Estimates for ideal, clean interfaces

We ran estimated r2SCAN+rVV10 on Pm-3n V3Ge(111) on R-3m RbDyO2(0001) (remark: this method failed a lab check: work of separation) and found that its work of separation per unit area is 0.46 J/m2.